Approximate values from a learned model for materials that may not exist

melt-quenched amorphous titanium tantalum bismuth oxide (Ta/(Ti+Ta+Bi) = 0.23, Bi/(Ti+Ta+Bi) = 0.13); ML-r²SCAN (remark: a learned potential made the glass); static dielectric constant 28.5
melt-quenched amorphous indium zinc lanthanum oxide (Zn/(In+Zn+La) = 0.35, La/(In+Zn+La) = 0.08); ML-r²SCAN (remark: a learned potential made the glass); static dielectric constant 16.0
melt-quenched amorphous Ge–Si–Te–Se (21 at.% Ge, 8 at.% Si, 63 at.% Te and 8 at.% Se); ML-r²SCAN (remark: a learned potential made the glass); static dielectric constant 19.8
amorphous Ba54Al31Ta15 oxide; ML-r²SCAN (remark: a learned potential made the glass); static dielectric constant 13.4
melt-quenched amorphous Ge–P–S (38 at.% Ge, 21 at.% P and 41 at.% S); ML-r²SCAN (remark: a learned potential made the glass); static dielectric constant 14.8
amorphous Ge34As26S40; ML-r²SCAN (remark: a learned potential made the glass); static dielectric constant 13.3
melt-quenched amorphous Ge–Si–S (48 at.% Ge, 23 at.% Si and 29 at.% S); ML-r²SCAN (remark: a learned potential made the glass); static dielectric constant 15.7
melt-quenched amorphous Ti–Se (36 at.% Ti and 64 at.% Se); ML-r²SCAN (remark: a learned potential made the glass); static dielectric constant 23.6
melt-quenched amorphous gallium aluminum zinc silicon oxide (Al/(Ga+Al+Zn+Si) = 0.28, Zn/(Ga+Al+Zn+Si) = 0.2, Si/(Ga+Al+Zn+Si) = 0.1); ML-r²SCAN (remark: a learned potential made the glass); static dielectric constant 9.8
amorphous Si65Y20Al15 oxide; ML-r²SCAN (remark: a learned potential made the glass); static dielectric constant 6.75
melt-quenched amorphous aluminum titanium lanthanum oxide (Ti/(Al+Ti+La) = 0.27, La/(Al+Ti+La) = 0.26); ML-r²SCAN (remark: a learned potential made the glass); static dielectric constant 16.9
melt-quenched amorphous aluminum phosphorus strontium oxide (P/(Al+P+Sr) = 0.16, Sr/(Al+P+Sr) = 0.04); ML-r²SCAN (remark: a learned potential made the glass); static dielectric constant 7.43